Estimates, from a fitted model

# ML-estimated bulk modulus [GPa]; ML-estimated thermal conductivity [W/(m K)]; ML-estimated linear thermal expansion coefficient [10⁻⁶/K]; ML-estimated temperature of fusion [K]
Na2.1Li0.9N: 34.7 4.3 28.7 828
H0.46P0.15V0.85O2: 123 3.0 11.9 1410
C2Sb: 47.7 31 10.7 1112
GeH2: 10.3 7.9 25.0 289
P2Te3: 27.5 1.6 18.1 642
PtSbZr: 140 5.0 11.4 1778
C2Nb5Si: 230 22 7.8 2776
O4TeZn: 162 11 7.3 1333
FeGe2O6Sr [No. 15]: 103 3.0 10.3 1514
F8NOSb: 10.7 0.9 30.5 283
Ge2NaNdO6: 98 2.4 9.8 1536
Sr2Re3C0.15O8.85: 141 3.1 8.4 1729
Cu3O: 110 2.6 14.3 1303
Eu2MgMnO6: 164 4.1 9.3 2005
K2Mg(SiO3)2: 72 2.4 12.9 1440
CRh3: 266 22 8.1 1648